formula  symmetry  theory  remark  result
junction between GaSb0.5625As0.4375 and In0.125Al0.875P0.5625Sb0.4375 (substrate: InP(001))  -  ML-HSE06 with spin–orbit coupling  this method failed a lab check  electron barrier from the first layer into the second 0.11 eV
C-terminated tungsten carbide-type MoC(0001) covered by Ni(111)  -  ML-r2SCAN+rVV10  this method failed a lab check  work of separation 5.95 J/m²
amorphous Si71La15Al14 oxide  -  an ML model of a learned potential  -  density 2.90 g/cm³
ordered AcZnI0.5Cl0.5O6  P21  ML-r2SCAN+rVV10  -  mean lattice thermal conductivity with one isotope of each element at 300 K by the Boltzmann equation in r2SCAN 2.41 W/(m K)